Ag16Ca8MoGe7O32 (space group P1) | ML-r2SCAN meta-GGA | shear modulus: 22 GPa
Si0.5Ge0.5/Si0.875Ge0.125 on Si(001) | ML-HSE06 + spin-orbit coupling (remark: this method failed a lab check) | hole barrier from the first layer into the second: 0.4 eV
Ba2Cd2ClF7 (space group P21/m), (111) surface | ML-r2SCAN meta-GGA | ionization energy: 7.0 eV
Sr₄Ce₃NpN₈ (space group R3̄m), (011̄2) slab | ML-r2SCAN meta-GGA | ionization energy: 2.2 eV
As₂SeS₂ (space group C2/m) | ML-r²SCAN+rVV10 | hole mass: 0.7 m_e
NdPS (space group Pnma), F on the S site (F_S) | ML-HSE06 hybrid DFT (remark: further charges may be stable; 4f levels left out) | transition level above valence band (+1/0): 0.7 eV
Na5Zr3V4N10 (space group Pc) | ML-r2SCAN meta-GGA | mean linear thermal expansion at 300 K: 11 ppm/K
Sn₅Al₃N (space group P6₃/mcm), (213̄0) slab | ML-DFT-LDA | surface energy: 0.6 J/m2